Please note that all values here are machine-learned estimates of the indicated method's results, not actual calculations or measurements. Some random noise has been added.

Modelling an overlayer of rhodium(111) on lanthanum oxyorthosilicate (100) with Si at 9.5 atoms per nm² at the buried interface (remark: this method failed a lab check: a work of adhesion's change between two substrates) with ML-predicted r²SCAN+rVV10, one finds that the relaxed work of adhesion is about 1.47 J/m2.
The ML-predicted DFT (r2SCAN) prediction for the relaxed separation energy per unit area of an overlayer of iridium(111) on titanium nitride (110) with F at a dose of 7.9e14 cm^-2 at the buried interface (remark: not checked against measurements) is 0.00 J/m2.
Next is an overlayer of gold(001) on scandium oxide (110) with 6.6 atoms/nm² of Cl at the buried interface (remark: not checked against measurements), where ML-predicted DFT (r2SCAN) puts the relaxed work of separation (impurity left on the energetically preferred surface) at about 0.4 J/m2.
Modelling cobalt disilicide (111) coated with nickel monoaluminide (110), with 4.1 P atoms per square nanometre at the boundary (remark: this method has passed no lab check, and failed one on pairs that react) with ML-predicted r²SCAN+rVV10, one finds that the relaxed work of adhesion is about 2.3 J/m2.
Property: impurity-modified work of separation; system: a film of platinum(111) on calcium fluoride (111) with N impurities at 1.2e15 cm⁻² at the interface (remark: this method failed a lab check: a work of adhesion's change between two substrates); ML-predicted r²SCAN+rVV10 value: 0.4 J/m2.
ML-predicted r²SCAN+rVV10 | the ruthenium(0001)/Zr-terminated zirconium diboride (0001) interface with P at a coverage of 0.38 ML (remark: this method has passed no lab check, and failed one on pairs that react) | relaxed interfacial work of separation | 3.5 J/m2
For aluminum(111) deposited over 6.7e14 B atoms per square centimetre on Hf-terminated hafnium diboride (0001) (remark: this method has passed no lab check, and failed one on pairs that react), the ML-predicted r²SCAN+rVV10 impurity-modified work of separation is 3.37 J/m2.
Going by ML-predicted r²SCAN+rVV10, the relaxed interfacial work of separation for osmium(0001)/lead fluoride (110) with C at 0.87 monolayer coverage between film and substrate (remark: this method failed a lab check: a work of adhesion's change between two substrates) should be 0.4 J/m2.
In the case of iridium(111)/yttrium fluoride (111) with a sheet density of 6.7e14 N atoms per cm² between film and substrate (remark: this method failed a lab check: a work of adhesion's change between two substrates), the relaxed work of separation (cost per unit area of detaching the film, with the impurity on the more favourable face) from ML-predicted r²SCAN+rVV10 is 0.6 J/m2.
Note that the ML-predicted DFT (r2SCAN) work of separation (relaxed separated slabs minus the joined interface, per unit area, with the impurity on its preferred side) for silver(001) deposited over Zr at 10.5 atoms per nm² on dititanium nitride (101) (remark: not checked against measurements) is 2.8 J/m2.
The table lists the ML-predicted r²SCAN+rVV10 impurity-modified work of separation for a film of platinum(111) on strontium molybdate (001) with Si at 3.4 atoms per nm² at the interface (remark: this method failed a lab check: a work of adhesion's change between two substrates) as 1.2 J/m2.
For the work of separation (relaxed separated slabs minus the joined interface, per unit area, with the impurity on its preferred side) of lead(001) bonded to ruthenium monosilicide (110) with 4.2 S atoms per square nanometre in between (remark: this method has passed no lab check, and failed one on pairs that react), ML-predicted r²SCAN+rVV10 yields about 0.8 J/m2.
